Properties predicted by machine learning for materials that may not exist.

crystal	method	remark	work per unit area to separate the interface into two free surfaces [J/m²]
cubic LaRu₂(100) on tetragonal AlInAs₂(001) [zincblende (100)]	ML-r2SCAN+rVV10	this method failed a lab check	2.50